Task: estimate the ML-HSE06 with spin-orbit coupling where it matters, over all directions result for Mg₄ScGa₇O₁₆ (space group Pmc2₁, No. 26).
Answer: me* 0.33 m₀

Task: estimate the ML-r²SCAN+rVV10 result for melt-quenched amorphous 60B₂O₃-40SiO₂ (mol%) (remark: a learned potential made the glass).
Answer: formation energy per atom (E_form) -2.64 eV atom⁻¹

Q: What does ML-r2SCAN give for the Va_Ca[0] defect in Ca₄SnAs₄ (space group Cc, No. 9) (in the calcium-rich limit)?
A: The formation energy is 3.99 eV.

Q: What does ML-r2SCAN give for CdIn4Ni3Te3Se2 (space group Pm)?
A: The ρ(300 K) is 67 μΩ cm.

Task: estimate the ML-HSE06 result for K₃Ce₂AcSe₆ (space group C2/m, No. 12).
Answer: predicted band gap Eg 3.26 eV

Task: estimate the ML-r2SCAN result for the As_B–B_As double antisite in BAs (boron arsenide) (space group P6₃mc, No. 186) (charge: 0).
Answer: site-exchange energy for two neighboring atoms 3.98 eV

Q: What does ML-r²SCAN+rVV10 with HSE06 band edges give for the perovskite GdGaO₃(001)/cubic CeO₂(111) interface (remark: 4f levels left out)?
A: The valence band discontinuity ΔEv (positive if higher in GdGaO₃) is -0.17 eV.

Task: estimate the ML-r²SCAN+rVV10 result for Sc₃Se₂ (space group Fmmm, No. 69).
Answer: shear modulus G 40.7 GPa